tetragonal Bi14Hf9Rh21S15V4 (#107), interstitial S diffusion, path: the easiest by ML-r²SCAN on a learned potential's paths → E_m 1.04 eV
CuV2O6 (P-1), Cu migration by the vacancy mechanism, charge: 2, path: the easiest by ML-r²SCAN on a learned potential's paths → E_m 0.94 eV
CdMg4Se5 (I-4m2), Mg migration by the interstitial mechanism, charge: 2, path: the easiest by ML-r²SCAN on a learned potential's paths → E_m 0.82 eV
trigonal Mg5O15Ta4 (#165), interstitial Mg diffusion, ion charge: 2, path: the easiest by ML-HSE06 on a learned potential's paths → E_m 2.10 eV
tetragonal InP3 (#115), migration of the P vacancy, path: the easiest by ML-HSE06 on a learned potential's paths → E_m 0.64 eV
rhombohedral CaSe2Zn (#160), interstitial Se diffusion, path: the easiest by ML-HSE06 on a learned potential's paths → E_m 0.43 eV
hexagonal ordered W0.75Mo0.25Se2 (#187), interstitial Mo diffusion, ion charge: 1, path: the easiest by ML-HSE06 on a learned potential's paths → E_m 1.13 eV
tetragonal La5ScZn4 (#123), interstitial La diffusion, path: the easiest by ML-r²SCAN on a learned potential's paths → E_m 0.24 eV
monoclinic I2Pb3Po2 (#12), interstitial I diffusion, ion charge: 1, path: the easiest by ML-HSE06 on a learned potential's paths → E_m 0.40 eV
monoclinic BeO6V2 (#12), migration of the Be vacancy, ion charge: 2, path: the easiest by ML-r²SCAN on a learned potential's paths → E_m 1.24 eV
rhombohedral rhenium diboride (ReB2) (#166), interstitial B diffusion, path: the easiest by ML-r²SCAN on a learned potential's paths → E_m 1.07 eV
monoclinic potassium copper phosphate (KCuPO4) (#4), migration of the K vacancy, ion charge: 2, path: the easiest by ML-HSE06 on a learned potential's paths → E_m 0.58 eV
LaCrO3 (P21/c), La migration by the vacancy mechanism, charge: 3, path: the easiest by ML-r²SCAN+U on a learned potential's paths → E_m 3.45 eV
triclinic Hf2NiO5 (#2), migration of the Hf vacancy, ion charge: 2, path: the easiest by ML-r²SCAN+U on a learned potential's paths → E_m 2.88 eV
monoclinic CuNiTe3Zr (#12), interstitial Te diffusion, path: the easiest by ML-HSE06 on a learned potential's paths → E_m 0.45 eV
triclinic Bi2S2Te (#2), migration of the Te vacancy, ion charge: 2, path: the easiest by ML-r²SCAN on a learned potential's paths → E_m 1.07 eV
tetragonal ErPt5Si (#123), migration of the Si vacancy, path: the easiest by ML-r²SCAN on a learned potential's paths → E_m 3.12 eV
Ca2CdTeSe2 (Cmc21), Se migration by the interstitial mechanism, path: the easiest by ML-HSE06 on a learned potential's paths → E_m 0.47 eV
tetragonal B2Mo2Ru5Zn (#127), migration of the B vacancy, path: the easiest by ML-r²SCAN on a learned potential's paths → E_m 2.93 eV
hexagonal Ba2GaInO5 (#194), interstitial Ba diffusion, ion charge: 2, path: the easiest by ML-HSE06 on a learned potential's paths → E_m 0.53 eV
monoclinic N12Si8Ti (#6), migration of the Si vacancy, ion charge: 2, path: the easiest by ML-HSE06 on a learned potential's paths → E_m 2.35 eV
orthorhombic Ag4BaSr2 (#71), interstitial Ag diffusion, path: the easiest by ML-r²SCAN on a learned potential's paths → E_m 0.21 eV
monoclinic OSe7Zn8 (#12), migration of the Zn vacancy, ion charge: 2, path: the easiest by ML-r²SCAN on a learned potential's paths → E_m 0.89 eV
cubic ordered AlAs0.75P0.25 (#215), migration of the Al vacancy, ion charge: 3, path: the easiest by ML-HSE06 on a learned potential's paths → E_m 1.83 eV